Machine-learning estimates, not calculations

Within ML-r²SCAN+rVV10, C2/m NbTe2(20-1) on P-3m1 SiTe2(0001) is found to have a work of interfacial separation of 0.4 J m⁻².